Surrogate-model predictions

Formula & Space group & System & Theory & Remark & Result \\
\hline
C & Fd-3m & nearest-neighbour pair of O at an interstitial site and S occupying one C site & ML-HSE06 & - & energy gain upon S_C(+1) + O_i(-2) → S_C–O_i(-1) 4.49 eV \\
ZrO2 & P42/nmc & vanadium migration by the interstitial mechanism, tetragonal, charge +5 & surrogate DFT (r2SCAN) & - & migration barrier 2.15 eV \\
Al2O3 & - & +2 state of Co(i), θ-phase & surrogate r2SCAN & - & hopping barrier for long-range diffusion 0.43 eV \\
monoclinic HfO2 & - & substitutional Sn on the Hf sublattice paired with a C atom at an interstitial site & ML-HSE06 & - & complex binding energy, Sn_Hf(0) + C_i(+4) → Sn_Hf–C_i(+4) 0.13 eV \\
wurtzite GaN & - & B atom occupying a Ga site next to a Hf atom occupying a Ga site & ML-estimated HSE06 & - & association energy for B_Ga(0) + Hf_Ga(+1) → B_Ga–Hf_Ga(+1) 0.16 eV \\
wurtzite AlN & - & Y on the Al sublattice and interstitial Cl side by side & surrogate HSE06 & - & binding energy (positive if they attract) (Y_Al(0) + Cl_i(0) → Y_Al–Cl_i(0)) 0.53 eV \\
4H-SiC & - & Co at an interstitial site paired with Ga on the Si sublattice at nearest-neighbour distance & surrogate HSE06 & shallow levels aren't counted & 0/-1 charge-state transition energy above the VBM 3.02 eV \\
periclase (MgO) & - & Cl substituting for O next to the Li_i defect & surrogate HSE06 & - & binding energy for E_F pinned at mid-gap -0.35 eV \\
silicon & - & N on Si's site next to interstitial Si & estimated HSE06 & shallow levels aren't counted & +1/-1 level, VBM-referenced 0.66 eV \\
HfZrO4 & Pc & As on Hf's site next to Sr on Hf's site, an ordered alloy & ML-estimated HSE06 & - & energy lowering upon pairing, As_Hf(+1) + Sr_Hf(-2) → As_Hf–Sr_Hf(-1) 0.83 eV \\
bixbyite In2O3 & Ia-3 & Cd on the In sublattice immediately neighbouring one O atom in place of a host In atom & ML-estimated HSE06 & shallow levels aren't counted & thermodynamic charge transition level (+2/+1) from the valence band 0.38 eV \\
BN & F-43m & substitutional Cl on the N sublattice paired with O at a N site & ML-predicted HSE06 & - & E_B (neutral) 1.41 eV \\